ML-r²SCAN gives Sc3Zr3NiTe2 in P-62m a mean interband ε2 from 800 to 2500 nm of 31.

ML-r²SCAN predicts that Mg5AuIn4 in P4/mmm has a mean interband ε2 from 800 to 2500 nm of 43.

ML-r²SCAN predicts that Ba4InSi in P-1 has a mean interband ε2 from 800 to 2500 nm of 18.

ML-r²SCAN predicts that Sr6Cd4Pt17Au6 in Pm has a mean interband ε2 from 800 to 2500 nm of 39.

ML-r²SCAN gives V2MoW in F-43m a mean interband ε2 from 800 to 2500 nm of 29.

ML-r2SCAN+rVV10 predicts that RbGdUTe2Se2 in Immm has a mean interband ε2 from 800 to 2500 nm of 2.

ML-r2SCAN+rVV10 gives Co2Sb3As in P21 a mean interband ε2 from 800 to 2500 nm of 14.

ML-r²SCAN predicts that HfVMo in I4mm has a mean interband ε2 from 800 to 2500 nm of 44.

ML-r²SCAN predicts that CaPtAu3 in Cmcm has a mean interband ε2 from 800 to 2500 nm of 31.

ML-r²SCAN gives La3Zr9Fe4Co2Ru6 in P-6m2 a mean interband ε2 from 800 to 2500 nm of 45.

ML-r²SCAN gives Hf2Zn3 in I4/mmm a mean interband ε2 from 800 to 2500 nm of 33.

ML-r²SCAN gives La2MgCu3As4 in P-4m2 a mean interband ε2 from 800 to 2500 nm of 12.

ML-r²SCAN predicts that PdCuMn in P4/nmm has a mean interband ε2 from 800 to 2500 nm of 34.

ML-r²SCAN gives Ca2Sn2PtAu2 in R-3m a mean interband ε2 from 800 to 2500 nm of 28.

ML-r²SCAN gives BaAg6Sn2 in P4/mmm a mean interband ε2 from 800 to 2500 nm of 29.

ML-r²SCAN predicts that SrRhSiSn in R3m has a mean interband ε2 from 800 to 2500 nm of 19.

ML-r²SCAN gives Sc7VSn7Ir2Pt4 in P-62m a mean interband ε2 from 800 to 2500 nm of 24.

ML-r²SCAN predicts that Ca6MgAl in I4/mmm has a mean interband ε2 from 800 to 2500 nm of 28.

ML-r²SCAN gives Y3GeC in Cmcm a mean interband ε2 from 800 to 2500 nm of 13.

ML-r²SCAN gives Ca2Pd3In4Ge2 in Cmmm a mean interband ε2 from 800 to 2500 nm of 32.

ML-r²SCAN predicts that PdCu3Au4 in Pmma has a mean interband ε2 from 800 to 2500 nm of 24.

ML-r²SCAN gives Au6SnSb in I4/mmm a mean interband ε2 from 800 to 2500 nm of 52.

ML-r²SCAN predicts that MgRh6P4 in P-6m2 has a mean interband ε2 from 800 to 2500 nm of 27.

ML-r²SCAN gives ScNbSnC in P-6m2 a mean interband ε2 from 800 to 2500 nm of 32.

ML-r²SCAN predicts that Ti3VPt4 in P4/mmm has a mean interband ε2 from 800 to 2500 nm of 39.

ML-r²SCAN predicts that La5RhSn2 in Pbam has a mean interband ε2 from 800 to 2500 nm of 31.

ML-r²SCAN gives Mg2ZnAl3 in I4mm a mean interband ε2 from 800 to 2500 nm of 51.

ML-r²SCAN predicts that BaSbAs in P21/m has a mean interband ε2 from 800 to 2500 nm of 23.

ML-r2SCAN+rVV10 predicts that Sr6Si2O3S in C2/m has a mean interband ε2 from 800 to 2500 nm of 4.

ML-r²SCAN gives Sc2NiGeRh4 in Amm2 a mean interband ε2 from 800 to 2500 nm of 38.

ML-r²SCAN predicts that CaCuMg6 in P4/mmm has a mean interband ε2 from 800 to 2500 nm of 46.

ML-r²SCAN predicts that Y2RuIIn in P21/m has a mean interband ε2 from 800 to 2500 nm of 21.